Machine-learning estimates, not calculations

Calculations on the Fe$_\text{Al}$–Mn$_\text{Al}$ pair in zinc-blende aluminum arsenide (space group #216) with surrogate HSE (remark: shallow levels aren't counted) yield a transition level ε(-/2-) measured from the VBM of 1.48 eV.

Calculations on the Fe$_\text{Hf}$–O$_\text{i}$ pair in HZO (space group #7) (long-range-ordered alloy) with estimated HSE (remark: shallow levels aren't counted) yield a transition level ε(4-/6-) measured down from the CBM of 0.15 eV.

Calculations on the In$_\text{Al}$–Be$_\text{i}$ pair in α-alumina with surrogate HSE yield an E$_{bind}$ (positive if bound) for (In$_\text{Al}$–Be$_\text{i}$)′ from In$_\text{Al}$′ + Be$_\text{i}^{×}$ of 1.15 eV.

Calculations on the C$_\text{S}$–H$_\text{i}$ pair in sphalerite (zinc sulfide) with ML-predicted HSE (remark: shallow levels aren't counted) yield a transition level ε(+/0) measured from the VBM of 0.4 eV.

Calculations on a C substitutional on O neighboring vanadium at an interstitial site in m-zirconia with ML-HSE yield an E$_{bind}$ (positive if bound) for (C$_\text{O}$–vanadium$_\text{i}$)$^{•••••}$ from C$_\text{O}^{•••}$ + vanadium$_\text{i}^{••}$ of -0.24 eV.

Calculations on interstitial Be next to interstitial Ga in wurtzite GaN (space group P63mc) with ML-predicted HSE (remark: shallow levels aren't counted) yield a transition level ε(3+/2+) measured from the VBM of 2.51 eV.

With ML-estimated HSE, we obtain for Al on In's site next to Mo on In's site in bixbyite In2O3 (space group Ia-3) (remark: shallow levels aren't counted) a transition level ε(2+/+) measured down from the CBM of 0.17 eV.

Calculations on Lu on Hf's site next to Sr on Hf's site in HfO2 (space group Pca21) with surrogate HSE (remark: shallow levels aren't counted) yield a transition level ε(-/3-) measured from the VBM of 1.45 eV.

Calculations on the B$_\text{C}$–Zr$_\text{Si}$ pair in 4H-silicon carbide with ML-HSE yield an E$_{bind}$ (positive if bound) for (B$_\text{C}$–Zr$_\text{Si}$)$^{•}$ from B$_\text{C}^{•}$ + Zr$_\text{Si}^{×}$ of 0.64 eV.

Calculations on the Ti$_\text{La}$–Zr$_\text{La}$ pair in hexagonal lanthanum oxide with ML-estimated HSE yield an E$_{bind}$ (positive if bound) for (Ti$_\text{La}$–Zr$_\text{La}$)$^{×}$ from Ti$_\text{La}$′ + Zr$_\text{La}^{•}$ of 0.35 eV.

With estimated HSE, we obtain for the C$_\text{O}$–Y$_\text{Ti}$ pair in anatase titanium dioxide an E$_{bind}$ (positive if bound) for (C$_\text{O}$–Y$_\text{Ti}$)$^{×}$ from C$_\text{O}^{•}$ + Y$_\text{Ti}$′ of 0.14 eV.

With ML-HSE, we obtain for the N$_\text{O}$–H$_\text{i}$ pair in wurtzite beryllium oxide (space group #186) (remark: shallow levels aren't counted) a transition level ε(0/2-) measured down from the CBM of 2.19 eV.